According to ML-r2SCAN+rVV10 with HSE06 band edges, Pt (100) on a PbZrO3 (011) substrate (remark: this method failed a lab check) has a φBn of 2.02 eV.
At the ML-r2SCAN+rVV10 with HSE06 band edges level, P63/mmc Tl(0001) on R3m GeTe(11-20), fit 2 (remark: this method failed a lab check) shows a φBn of 0.45 eV.
According to ML-r2SCAN+rVV10 with HSE06 band edges, Pnma Co2Si(100) on P-4m2 CdZnTe2(100) [zincblende (110)] (remark: this method failed a lab check) has a φBn of 0.64 eV.
At the ML-r2SCAN+rVV10 with HSE06 band edges level, P63/mmc Co(10-11) on P-3m1 SrZn2P2(0001) (remark: this method failed a lab check) shows a φBn of 0.52 eV.
According to ML-r2SCAN+rVV10 with HSE06 band edges, Nb3Te (111) on a BaMg2P2 (0001) substrate (remark: this method failed a lab check) has a φBn of 0.24 eV.
At the ML-r2SCAN+rVV10 with HSE06 band edges level, HfRu (111) on a LiBr (110) substrate (remark: this method failed a lab check) shows a φBn of 2.34 eV.
At the ML-r2SCAN+rVV10 with HSE06 band edges level, Hf (0001) on a BAs (110) substrate (remark: this method failed a lab check) shows a φBn of 1.10 eV.
According to ML-r2SCAN+rVV10 with HSE06 band edges, TbTe (100) on a WS2 (0001) substrate (remark: this method failed a lab check; 4f levels left out) has a φBn of 0.39 eV.